Values estimated by a neural network for known or invented materials (not first-principles results):

We ran ML-hybrid DFT (HSE06) on YSiO3F [P1, triclinic] and found that its clamped-ion dielectric permittivity ε(∞) is 2.8.

We ran ML-r2SCAN+rVV10 on DyCu2SnCl3F6 [P2_1, monoclinic] and found that its hole effective mass mh* is 14 m0.

When PdZnIn [Cmcm, orthorhombic] is calculated with ML-DFT (r2SCAN), the ρ(300 K) is 11 μΩ-cm.

When Cu5GaO8(1 1 0) [F-43m, cubic] is calculated with ML-r2SCAN+U+rVV10, the VBM depth below vacuum is 6.4 eV.

We ran an ML model of a dielectric-dependent hybrid + SOC on the CaSnxTi1−xO3 (x = 0.5)/BiGaO3 heterojunction (substrate: LaIn0.25Y0.75O3(001)) (remark: this method failed a lab check) and found that its hole barrier from CaSn0.5Ti0.5O3 into BiGaO3 is -1.0 eV.

We ran ML-hybrid DFT (HSE06) on melilite-type dibarium magnesium disilicate(1 0 0) (from the bulk band edges) and found that its VBM depth below vacuum is 7.6 eV.

When the Pd(Sn) alloy at 550 K is calculated with ML-DFT (r2SCAN), the ΔG_seg (bulk → GB) is -0.3 eV.

We ran ML-r2SCAN+rVV10 on BaSrCaH4Cl2 [I4mm, tetragonal] (remark: without LO-TO splitting) and found that its maximum zone-center phonon frequency (no LO-TO splitting) is 1045 cm⁻¹.

We ran ML-r2SCAN+D3 on a-Ga68As19Ge13 (remark: a learned potential made the glass) and found that its formation energy is -0.4 eV atom⁻¹.

We ran ML-r2SCAN+rVV10 with HSE06 band edges on a S-on-In antisite defect in Cd3In2S6 [R3, rhombohedral] (remark: further charges may be stable) and found that its (0/-) charge transition level above the VBM is 1.2 eV.

We ran ML-r2SCAN+rVV10 on the BaSiN2(010)/GeSe(001) interface (remark: this method failed a lab check) and found that its work of separation (WoS) is 0.5 J m-2.

We ran ML-DFT (r2SCAN) on a-HfO2 with a HfY metal gate, interfacial oxygen 4.5 nm⁻² (remark: a learned potential made the glass; this method failed a lab check) and found that its EWF is 3.3 eV.